Predictions of a model fitted to DFT (not calculations):

Crystal & Symmetry & Case & Theory & Remark & Result \\
\hline
Hf4Fe3H2Rh9 & P-1 & - & ML-r2SCAN meta-GGA & - & formation energy -0.61 eV atom⁻¹ \\
amorphous B₇₇Fe₁₀W₁₃ & - & - & ML-r2SCAN meta-GGA & a learned potential made the glass; the modulus is about 15% above a fully relaxed glass's & elastic modulus (E) 264 GPa \\
RbAlSe₂ & C2/c & - & ML-r2SCAN+rVV10 & - & hole effective mass 1.66 m_0 \\
YPdSn & Pnma & (110) surface & an ML model of the study of adsorption in HSE06+D4 (starting from r2SCAN's structures) & - & energy of adsorption of CO from the D4-corrected HSE06 hybrid functional -1.48 eV \\
ZnGaFeO4 & Imma & (001) surface & ML-r2SCAN meta-GGA & - & surface energy γ 1.31 J/m^2 \\
Cu63IrOsRu6 & Fm-3m & (110) surface & ML-r2SCAN meta-GGA & - & surface energy γ 1.80 J/m^2 \\
IrO₂ (110)/WSSe monolayer (S side down) junction & - & - & ML-r2SCAN+rVV10 with HSE06 band edges & this method failed a lab check & φBn 1.41 eV \\
amorphous Hf89Co11 oxynitride with 10% N & - & - & ML-r2SCAN+rVV10 & a learned potential made the glass & elastic modulus (E) 151 GPa \\
Y₅In₄Al & Pm & - & ML-r2SCAN meta-GGA & - & formation energy -0.57 eV atom⁻¹ \\
Cu4PtO5 & P2/m & - & ML-r2SCAN+U & - & formation energy -0.74 eV atom⁻¹ \\
amorphous SiAlYOxNy (Si:Al:Y = 51.5:40.5:8, O:N = 89:11) & - & - & ML-HSE06 hybrid DFT & a learned potential made the glass & estimated Eg including tail states 4.88 eV \\
BiInSe₃ & R3m & Sn atom occupying an In lattice site & ML-DD-RSH-CAM & further charges may be stable & ε(+/0) − Ev 0.86 eV \\
CsLaSiS₄ & Pnma & - & ML-r2SCAN+rVV10 & - & formation energy -1.73 eV atom⁻¹ \\
CaNiAlSi₂ & I4̄m2 & - & ML-r2SCAN meta-GGA & - & modulus of elasticity in shear 67 GPa \\
Mg3Mn4Fe4NiO24 & Pnma & - & ML-r2SCAN+U & - & formation energy -1.64 eV atom⁻¹ \\
Sr6AgBi8S12 & Imm2 & - & ML-r2SCAN+rVV10 & - & formation energy -1.22 eV atom⁻¹ \\